Ba₂La₂O₅ in C2/m, (131) face, from the bulk band edges; ML-HSE06; ionization potential 4.52 eV
bilayer GeCd; ML-r2SCAN+rVV10 (remark: this method failed a lab check); work of separation 0.382 J/m²
Sc₂Mn₃Rh in P3̄m1, (101̄3) face; ML-RPBE; adsorption energy of NH3 by RPBE -0.82 eV
amorphous Si₀.₄₅Zr₀.₃₄Y₀.₂₁OxNy (N/(N+O) = 0.37); ML-r2SCAN (remark: a learned potential made the glass); static dielectric constant 15.7
K₂Pu₃ThTl₆I₂₄ in P1̄; ML-r2SCAN+rVV10; mean electron effective mass 20.1 electron masses
Sm₂O₂Te in P3̄m1, (101̄0) face, from the bulk band edges; ML-HSE06 (remark: 4f levels left out); ionization potential 5.04 eV
Hg₄TaMo₇ in R3̄m; ML-r2SCAN; formation energy 0.11 eV per atom
Cr₃B₄ deposited on Si(111); ML-r2SCAN; interface energy 1.34 J/m²
amorphous W70Ge15Ga15 oxide; ML-r2SCAN (remark: a learned potential made the glass); static dielectric constant 8.8
C₁₁H₁₃N₂O₂PS in P1̄; ML-r2SCAN+rVV10; predicted band gap 3.21 eV
La₂InGePt₂ in P6̄2m; ML-r2SCAN; shear modulus 33.8 GPa
Y₂Ga in Cmcm, (130) face; ML-r2SCAN; work function 3.34 eV
BaPd₂S₄ in P2₁/m, Br on the S site (Br_S); ML-HSE06 (remark: further charges may be stable); transition level above valence band (+1/0) 0.73 eV
amorphous Zr64Si36 oxynitride with 32% N; ML-r2SCAN with HSE06's shift (remark: a learned potential made the glass; this method failed a lab check); predicted Tauc gap 3.69 eV
CuH12C4N2O6 in Cmc21; ML-r2SCAN+rVV10; mean lattice thermal conductivity with one isotope of each element at 300 K by the Boltzmann equation in r2SCAN 1.62 W/(m K)
wurtz-kesterite Ag₂CdSnS₄, Al on the Sn site (Al_Sn); ML-r2SCAN+rVV10 with HSE06 band edges (remark: further charges may be stable); transition level above valence band (0/-1) 0.12 eV
HfCo₄C₄ in P4/mnc, neutral Co-site vacancy (V_Co), Co-rich; ML-r2SCAN; formation energy 1.51 eV
NiAl(110)/In₂O₃(110) (bixbyite structure) interface; ML-r2SCAN+rVV10 (remark: this method failed a lab check); work of separation 1.86 J/m²
La₃₃Zn₂₇Cu₈Ir₄ in P1; ML-r2SCAN; predicted band gap 0.00 eV
Sr₃Y₂UP₆ in C2/m, (112) face, from the bulk band edges; ML-HSE06; ionization potential 4.48 eV
amorphous Si74Mg16B10 oxide; ML-r2SCAN (remark: a learned potential made the glass); static dielectric constant 4.59
Ca₇MoRu₃O₁₉ in R3, temperature: 300; ML-r2SCAN; mean lattice thermal conductivity with one isotope of each element at 300 K by the Boltzmann equation in r2SCAN 2.17 W/(m K)
Ta₅Sb₄ deposited on c-BN(001); ML-r2SCAN with HSE06 band edges (remark: this method failed a lab check); electron barrier 3.18 eV
Ta4Ti6Nb2C9O3 in Cmcm; ML-r2SCAN; resistivity at 300 K 54 μΩ cm